ML-r²SCAN gives the (101) surface of Fe8Cd7PbGe16P32 (space group P-4) a specific surface energy of 0.8 J/m^2.
ML-r²SCAN gives the (010) surface of Hf2AuGa3 (space group Cm) a specific surface energy of 1.5 J/m^2.
ML-r²SCAN gives the (101) surface plane of Ca2 La1 N1 Si1 (space group P4/mmm) a specific surface energy of 1.0 J/m^2.
ML-r²SCAN+rVV10 gives the (112) surface plane of Cd2 O2 Se1 Sr1 (space group Cmcm) a specific surface energy of 0.7 J/m^2.